Learned estimates of DFT results for possibly hypothetical materials (not first-principles results)

ML-r²SCAN+rVV10 predicts that a rhombohedral MoS2(0001)/bixbyite Gd2O3(110) junction (remark: this method failed a lab check) has a separation work of 0.44 J m-2.
ML-r2SCAN predicts that a dilute Nb impurity in face-centered cubic Rh has a solution enthalpy referenced to the pure solute element of -2.01 eV.
ML-r²SCAN+rVV10 gives amorphous Ni73Al27 oxide (remark: a learned potential made the glass) a formation energy relative to the pure elements of -2.06 eV atom⁻¹.
ML-HSE06+SOC predicts that the interface of InGaSb (18.75% In) with InAsP (56.25% P) on GaSb(001) (remark: this method failed a lab check) has a valence band offset (first layer relative to the second layer) of 0.76 eV.
ML-HSE06 predicts that the Y_Cu defect in YCuSe2 in Pnma (remark: further charges may be stable) has a charge-state transition level (-/0) referenced to the VBM of 2.19 eV.
ML-r²SCAN+rVV10 with HSE06 band edges predicts that Fm-3m MgO(100) on Cmcm BaPdS2(010) has a valence band offset (film relative to the substrate) of -1.88 eV.
ML-r²SCAN+U gives the Vac_O× defect in MgV3O7 in Pnma (O-rich chemical potentials) a formation enthalpy of 4.27 eV.
ML-r2SCAN gives the (0001) surface of BaAl2Ir2O8 in P-3 a VBM depth below vacuum of 3.74 eV.
ML-r2SCAN predicts that Sc5PS4 in Immm has a shear elastic modulus of 64 GPa.
ML-r2SCAN predicts that YVCo3 (001) in I-4m2 has an electron work function of 3.09 eV.
ML-r2SCAN gives amorphous lanthanum aluminum zirconium oxynitride (Al/(La+Al+Zr) = 0.25, Zr/(La+Al+Zr) = 0.08, N/(N+O) = 0.16) (remark: a learned potential made the glass) a low-frequency dielectric constant of 23.2.
ML-r2SCAN predicts that Zr5Cu4 (111) in P21 has an electron work function of 3.72 eV.
ML-r2SCAN gives the ScGa/Si(001) interface, with interfacial In an interfacial energy per unit area (γ_int) of 0.34 J m-2.
ML-r²SCAN+rVV10 gives Zn3Ga2P3Se3S10 in P1 a bulk modulus B of 31.2 GPa.
ML-r2SCAN gives SrPt2Ge2 in I4/mmm an unscreened plasma frequency of 5.41 eV.
ML-HSE06+SOC predicts that Zn0.625Mg0.375S/MgS0.8125Se0.125Te0.0625 on InP(110) (remark: this method failed a lab check) has a valence band offset (first layer relative to the second layer) of 0.01 eV.
ML-PBEsol predicts that Li6Ag2Sc in R-3m has a bulk modulus B of 29.8 GPa.
ML-RPBE predicts that Fe2Co3 (110) in I4/mmm has a DFT-RPBE adsorption energy E_ads of O of -0.39 eV.
ML-r²SCAN+rVV10 gives Re(0001) on a WSi-terminated W5Si3-type W5Si3(110) substrate (remark: this method failed a lab check) an ideal work of separation (W_sep) of 5.20 J m-2.
an ML model of a dielectric-dependent hybrid+SOC gives β-Al0.5In0.25Ga1.25O3/β-AlGaO3 on β-Al1.5Ga0.5O3(001) (remark: this method failed a lab check) a valence band offset (first layer relative to the second layer) of 0.26 eV.
ML-r2SCAN gives CuCsSe4 in P21/m a total (electronic + ionic) dielectric constant of 9.8.
ML-r²SCAN+rVV10 with HSE06 band edges gives orthorhombic BaSiN2(010) on a tetragonal La2O2Te(103) substrate a valence band offset (film relative to the substrate) of 0.40 eV.
ML-r²SCAN+rVV10 gives In26AlP27 in F-43m (remark: without LO-TO splitting) a maximum zone-center phonon frequency (no LO-TO splitting) of 370 1/cm.
ML-HSE06 predicts that MgZnF4 (100) in P-4m2 (from the bulk band edges) has a VBM depth below vacuum of 10.79 eV.